At the ML-r2SCAN level, Sc2Mg3Cu4 [Cmce] shows a 450 nm reflectance of 50.6 %. At the ML-r2SCAN level, Ti3Zn5 [Cmmm] shows a 450 nm reflectance of 46.3 %. According to ML-r2SCAN, Ir5SbAl2 [I4/mmm] has a 450 nm reflectance of 57.0 %. According to ML-r2SCAN, Ag1 Ba4 [Fdd2] has a 450 nm reflectance of 48.5 %. According to ML-r2SCAN, Ag6 Se4 Tl1 [P$\bar{4}$m2] has a 450 nm reflectance of 30.5 %. According to ML-r2SCAN, Sc2Pd4Al3 [Cmce] has a 450 nm reflectance of 44.8 %. According to ML-r2SCAN, Ba1 Ga1 In1 Rh2 [P4/nmm] has a 450 nm reflectance of 54.7 %. At the ML-r2SCAN level, Al1 Ir1 Pt2 Y1 [P1] shows a 450 nm reflectance of 52.9 %. According to ML-r2SCAN, Cr7 Mn1 [R$\bar{3}$m] has a 450 nm reflectance of 48.7 %. According to ML-r2SCAN, Ag1 O6 Re2 [C2/c] has a 450 nm reflectance of 17.3 %. At the ML-r2SCAN level, BaPdMn4 [Cmcm] shows a 450 nm reflectance of 46.8 %. According to ML-r2SCAN, La5 Sn1 Zn4 [P$\bar{3}$m1] has a 450 nm reflectance of 58.2 %.